These calculated values have been blurred a little, so none is exact.

With the approximate HSE06 hybrid DFT functional, the charge-state transition level (+/0) under the CBM for a complex of a Zn atom occupying an Al lattice site and a Zr atom occupying an Al lattice site (Zn_Al–Zr_Al) in AlN works out to about 5.20 eV.
This section concerns a complex of antisite Si on the Hf sublattice and an O monovacancy (Si_Hf–V_O) in zircon-type HfSiO4, whose charge-state transition level (−/2−) under the CBM in approximate HSE06 hybrid DFT is about 1.79 eV.
Density functional theory with approximate HSE06 hybrid DFT puts the charge-state transition level (+/0) under the CBM for a complex of a Sc atom occupying a Si lattice site and antisite Si on the C sublattice (Sc_Si–Si_C) in 4H-SiC at about 2.50 eV.
Density functional theory with approximate HSE06 hybrid DFT puts the charge-state transition level (2+/0) under the CBM for a complex of antisite As on the Ga sublattice and antisite As on the Ga sublattice (As_Ga–As_Ga) in GaAs (remark: the host may rearrange around As_Ga–As_Ga(0)) at 0.70 eV.
